Note: every value here is a machine-learned estimate of the named method's result; none was calculated or measured. Some random noise has been added.

If estimated HSE06 is used for the Ni–Ti complex (Ni_i–Ti_i) in GaSb-I, the resulting pairing energy (neutral defects, isolated defects minus complex) is 1.4 eV.
For an extra Pd atom between lattice sites where Lu5Si3 (relaxed from COD 7222809) meets Si(100) (remark: an idealized interface), the dopant segregation energy (best interface site relative to the semiconductor interior, negative if the interface is preferred) at the estimated r2SCAN level of theory is about -2.1 eV.
Estimated bulk-to-interface transfer energy (dopant energy at the best interface site minus that in the semiconductor) for Al substituting for Ge at the interface of Ge(100) with an overlayer of a-Lu2O3 (remark: an idealized interface; a learned potential made the glass) (estimated r2SCAN): -2.0 eV.
The entry for Pb(111) on RuB2(110) with 4.6e14 B atoms per square centimetre trapped beneath the film (remark: this method has passed no lab check, and failed one on pairs that react) records the estimated r2SCAN+rVV10 interfacial work of separation as about 1.4 J m⁻².
The estimated r2SCAN result for the separation energy per unit area (after relaxation, impurity kept on the side that minimizes the energy) of TiN(001) bonded to PtSi(011) with C at a dose of 3.4e14 cm^-2 in between (remark: not checked against measurements) is 0.96 J m⁻².
Going by estimated HSE06, the binding energy (positive if they attract) (between neutral defects) for the Al_{i}-Si_{Hf} complex in ferroelectric orthorhombic hafnia should be 2.34 eV.
We report the estimated r2SCAN+rVV10 relaxed work of adhesion for NiAl(110)/WB(112) with Mg impurities at 7.8e14 cm⁻² between film and substrate (remark: this method has passed no lab check, and failed one on pairs that react) as 2.44 J m⁻².
Estimated segregation energy (energy change on moving the dopant from inside the semiconductor to its most stable interface site) for one O atom in an interstitial position at the interface of Ge(110) with an overlayer of Ti3Au (remark: an idealized interface) (estimated r2SCAN): -0.91 eV.
Result for the Ta_i defect at the Ge(110) face beneath a layer of Lu3Si5 (remark: an idealized interface), estimated r2SCAN level, bulk-to-interface segregation energy: -1.90 eV.
For an interface holding F at 6.9 atoms per nm² between Sb(0001) and Re-ended ReB2(0001) (remark: not checked against measurements), the relaxed work of adhesion at the estimated r2SCAN level of theory is 0.8 J m⁻².
Note on substitutional Sb at the interface that Si(111) forms with LaRh3 (remark: an idealized interface): best-site segregation energy with estimated r2SCAN is -1.1 eV.
What does estimated r2SCAN give for the relaxed work of adhesion of the Co(0001)/N-ended MoN(11-20) boundary decorated with 1.3e15 O atoms per square centimetre (remark: not checked against measurements)? 0.26 J m⁻².
The short answer is that the estimated r2SCAN solute segregation energy (energy with the dopant at its preferred interface site less that with it in the semiconductor) for the Ca5Si3 (relaxed from COD 1525743)/Ge(111) heterointerface hosting the Zn_i defect (remark: an idealized interface) is -2.6 eV.
